Task: estimate the ML-r2SCAN+rVV10 with HSE06 band edges result for the rhombohedral MoS2(0001)/rhombohedral Ba2NF(10-14) heterojunction.
Answer: valence band offset E_v(film) − E_v(substrate) -0.4 eV

Task: estimate the ML-r2SCAN result for a dilute Rh solute in Y (P63/mmc).
Answer: solution energy E_sol (elemental solute reference) -0.7 eV

Task: estimate the ML-r2SCAN result for the (105) surface plane of Hf4CO (I41md).
Answer: surface energy γ 2.3 J m-2

Q: What does ML-r2SCAN give for G-phase Mg6Ni16Si7?
A: The Drude plasma energy ħΩ_p is 2.7 eV.